# Learned estimates of DFT results for possibly hypothetical materials

At the ML-r²SCAN+SOC level, Sr2UI2Br6 [#10] shows a SOC-induced spin-splitting parameter α (conduction band) of 0.0000 eV Å. At the ML-r²SCAN+SOC level, GeTiF<sub>6</sub> [No. 12] shows a SOC-induced spin-splitting parameter α (conduction band) of 0.0000 eV Å. According to ML-r²SCAN+SOC, Ti<sub>3</sub>Ga<sub>6</sub>Mo<sub>2</sub>O<sub>18</sub> [No. 15] has a SOC-induced spin-splitting parameter α (conduction band) of 0.0000 eV Å. At the ML-r²SCAN+SOC level, Na<sub>2</sub>SrPa<sub>4</sub>O<sub>12</sub> [No. 125] shows a SOC-induced spin-splitting parameter α (conduction band) of 0.0000 eV Å. At the ML-r²SCAN+SOC level, Zn<sub>2</sub>Sc<sub>2</sub>Se<sub>5</sub> [No. 186] shows a SOC-induced spin-splitting parameter α (conduction band) of 0.0555 eV Å. According to ML-r²SCAN+SOC, C<sub>15</sub>H<sub>16</sub>N<sub>2</sub>OS [No. 4] has a SOC-induced spin-splitting parameter α (conduction band) of 0.0436 eV Å. According to ML-r²SCAN+SOC, Ba<sub>6</sub>Mg<sub>7</sub>F<sub>26</sub> [No. 8] has a SOC-induced spin-splitting parameter α (conduction band) of 0.0673 eV Å. According to ML-r²SCAN+SOC, RaAu(HF<sub>2</sub>)F<sub>4</sub> [No. 8] has a SOC-induced spin-splitting parameter α (conduction band) of 0.0730 eV Å. According to ML-r²SCAN+SOC, Zn<sub>7</sub>Al<sub>22</sub>O<sub>40</sub> [No. 5] has a SOC-induced spin-splitting parameter α (conduction band) of 0.0166 eV Å. At the ML-r²SCAN+SOC level, K<sub>3</sub>Rb<sub>3</sub>W<sub>2</sub>C<sub>3</sub>O<sub>15</sub> [No. 14] shows a SOC-induced spin-splitting parameter α (conduction band) of 0.0000 eV Å. At the ML-r²SCAN+SOC level, NaRaIrH<sub>6</sub> [No. 216] shows a SOC-induced spin-splitting parameter α (conduction band) of 0.1156 eV Å. At the ML-r²SCAN+SOC level, C<sub>15</sub>H<sub>11</sub>FN<sub>2</sub>O<sub>3</sub>S [No. 2] shows a SOC-induced spin-splitting parameter α (conduction band) of 0.0000 eV Å.